Provenance: each value below was estimated by a machine-learned model emulating the named method, and none was calculated or measured. Some random noise has been added.

Our ML-HSE06 estimate of the binding energy (positive if they attract) (between neutral defects) for a Sc–Ta defect pair (Sc_{W}–Ta_{W}) in 2H-tungsten diselenide (P6_3/mmc) is 0.4 eV.
For the association energy for neutral pair from neutral constituents (positive = bound) for the Ru<sub>Ge</sub>–Mo<sub>i</sub> center in germanium, the ML-HSE06 value is 2.0 eV.
For the P_Si substitutional defect where TaB2 meets Si(110) (remark: an idealized interface), we find the ML-r2SCAN minimum segregation energy (interface minus semiconductor interior, at the most favourable site) to be about -1.6 eV.
In ML-HSE06, the pairing energy (neutral defects, positive = bound) associated with the vacancy–Au complex (V_Al–Auᵢ) in AlAs is about 3.2 eV.
For reference, the ML-r2SCAN solute segregation energy (energy with the dopant at its preferred interface site less that with it in the semiconductor) for substitutional sulfur on the Si site where a-Ti0.6Zn0.4O1.6 meets SiGe(100) (remark: an idealized interface; a learned potential made the glass) is -1.6 eV.
For the binding energy E_b for neutral pair from neutral constituents (> 0 is attractive) of Nb(i)–Sc(i) in 2H-AlN, ML-HSE06 yields 1.5 eV.
ML-HSE06 binding energy (positive if they attract) (between neutral defects) for interstitial iron neighboring interstitial niobium in germanium: about 1.53 eV.
Our ML-HSE06 estimate of the binding energy (positive = bound) for neutral defects for Mg on Ge's site next to interstitial Cu in diamond-cubic Ge (Fd-3m) is 1.7 eV.
ML-HSE06 | diamond cubic Si (Fd-3m) containing an interstitial zinc atom attached to a monovacancy with four Te substituted in its first shell (remark: all defects neutral) | stepwise interstitial binding energy | 0.3 eV
The ML-r2SCAN functional places the segregation energy (minimum dopant energy over interface sites minus its energy within the semiconductor) for a single chlorine interstitial sitting between the Mo3Ge film and the Si(111) surface (remark: an idealized interface) at -2.5 eV.
Property: pairing energy for neutral pair from neutral constituents (positive = bound); system: As_O–Be_Ti in anatase (TiO2); ML-HSE06 value: 3.5 eV.
If you need the interface segregation energy (lowest-energy interface site minus semiconductor bulk site) for substitutional tin at the Al/SiGe(110) interface (remark: an idealized interface), ML-r2SCAN gives 0.11 eV.
The ML-HSE06 data give the binding energy for neutral pair from neutral constituents (> 0 is attractive) for Cr on Ge's site next to interstitial Hf in diamond-cubic Ge (Fd-3m) as about 2.14 eV.
If you need the interface segregation energy (referenced to the dopant inside the semiconductor, negative if the best interface site attracts it) for interstitial manganese at the junction of W5Si3 and Si(111) (remark: an idealized interface), ML-r2SCAN gives about -2.82 eV.
The short answer is that the ML-r2SCAN impurity-modified work of separation for the Zn(0001)-on-rutile-type SiO2(100) interface carrying 10.8 atoms/nm² of carbon (remark: not checked against measurements) is 0.1 J m⁻².
The table lists the ML-r2SCAN segregation energy per dopant atom for an interface between Hf5Ge3 and Si(100) containing sulfur substituting for Si (remark: an idealized interface) as -3.1 eV.
ML-r²SCAN+rVV10 predicts the relaxed adhesion energy (work per area to split the interface, minimized over which surface keeps the impurity) for a film of Cr(110) on YOF(0001) with sulfur at a dose of 6.0e14 cm^-2 at the interface (remark: this method failed a lab check: a work of adhesion's change between two substrates) to be about 0.1 J m⁻².
Using ML-HSE06, we find that the binding energy Eb for neutral pair from neutral constituents (energy cost of separating the pair) for the strontium–indium complex (Sr_Ge–In_Ge) in α-germanium is 0.53 eV.
